A fitted model's guesses for known or invented materials (not calculations):

Within ML-r²SCAN+rVV10 with HSE06 band edges, Cu(001) on BaWO4(101) (scheelite structure) is found to have an n-SBH of 2.44 eV. The (001) surface of Fe2AsSe3 (Pm) was studied in ML-r2SCAN meta-GGA, where its γ_surf equals 0.78 J m⁻². Within ML-r²SCAN+rVV10, from the Fermi surface, LaAl2Sn2As4S (R-3m) is found to have an average plasma frequency ωp of 2.05 eV. Within ML-r²SCAN with HSE06 band edges, a ZrMo2/AlSb(001) Schottky contact (remark: this method failed a lab check) is found to have an n-SBH of 0.89 eV. InP(110) contacted by Sb2Te(0001) was studied in ML-r²SCAN+rVV10 with HSE06 band edges (remark: this method failed a lab check), where its n-SBH equals 0.54 eV. Within ML-r²SCAN with HSE06 band edges, a V3Ir/BeTe(001) Schottky contact (remark: this method failed a lab check) is found to have an n-SBH of 2.23 eV. Within ML-r2SCAN meta-GGA, amorphous Si0.66La0.2Y0.14O1.83 (remark: a learned potential made the glass) is found to have a formation energy of -3.21 eV atom⁻¹. Within ML-r2SCAN meta-GGA, the (10-14) surface plane of Ti8C5 (No. 166) is found to have a γ_surf of 2.34 J m⁻². Sc3Co2Bi3P8O32 (No. 2) was studied in ML-HSE06 hybrid DFT, where its predicted band-gap energy equals 2.55 eV. Within ML-r²SCAN+U, the (041) surface plane of Ga5Cr7O17 (No. 63) (from the bulk band edges) is found to have an IP of 5.26 eV. Within ML-r2SCAN meta-GGA, Ga7Rh8RuF48 (R-3) is found to have an effective mass of holes of 27.5 mₑ. Bi2MoO6 (No. 147) was studied in ML-r²SCAN, quasi-harmonic to first order, where its mean linear thermal expansion coefficient at 300 K from r2SCAN equals 14.3 ×10⁻⁶ K⁻¹.